Learned estimates of DFT results for real and hypothetical materials (not simulated directly)

Calculations on HoB₃O₄Cl₄ [Pmm2, #25] with ML-r2SCAN+rVV10 yield a hole effective mass m_h* of 2.5 m₀.

With ML-r²SCAN, we obtain for RbNb₃O₈ [Cmcm, #63] a high-frequency dielectric constant ε_∞ (r2SCAN) of 3.8.

Calculations on the C₁₃H₁₄N₂O₃ (010) surface [P-1, #2] (from the bulk band edges) with ML-r²SCAN yield an IP of 5.2 eV.

With ML-r2SCAN+U, we obtain for Sr3Ca5Mn7TiO24 [Cm] a formation energy per atom of -2.6 eV per atom.

Calculations on a neutral Si vacancy in Na2Si3P3 [C2/m] (Si-rich) with ML-r²SCAN yield an E_f of 1.9 eV.

With ML-r2SCAN+rVV10 with HSE06 band edges, we obtain for interstitial Be in MgBeTe2 [I-42d] (remark: further charges may be stable) a trap level E_t − E_v (-1/0) of 2.6 eV.

With ML-r2SCAN with HSE06 band edges, we obtain for La on Ce's site in K2CeS3 [C2/m] (in the growth that favours it most) (remark: further charges may be stable) a formation energy ΔE_f with the Fermi level at the center of the bandgap of 0.6 eV.

Calculations on In₂OI₈ [C2/m, #12] with ML-r2SCAN+rVV10 yield a formation energy per atom of -0.5 eV per atom.

With ML-r2SCAN+U, we obtain for Al₃SbO₇ [P-1, #2] a hole effective mass m_h* of 3 m₀.

Calculations on the (110) surface of Y2Pt2O7 [Fd-3m] with ML-r²SCAN yield an IP of 4.6 eV.

With ML-r²SCAN, we obtain for the (112) surface of SrHo2FeS5 [I4/mcm] (remark: 4f levels left out) an IP of 4.9 eV.

Calculations on TmWO4 [P21/c] with ML-r2SCAN+U and HSE06 yield a clamped-ion dielectric permittivity ε(∞) of 5.2.

Calculations on BeSeO₃·H₂O [P2₁2₁2₁, #19] with ML-r²SCAN yield a hole effective mass m_h* of 5 m₀.

With ML-r²SCAN, we obtain for calcium magnesium silicide (CaMgSi) [P-62m, #189] a formation energy per atom of -0.5 eV per atom.

With ML-r2SCAN+rVV10, we obtain for C₂₈H₂₄Y₂Co₄Cr₄ [P-1, #2] a CBM effective mass of 5 m₀.

Calculations on a crystalline Ti₃ScN₄ gate electrode on amorphous HfO₂, with 2 O/nm² at the interface with ML-r²SCAN (remark: a learned potential made the glass; this method failed a lab check) yield a gate electrode EWF of 4.3 eV.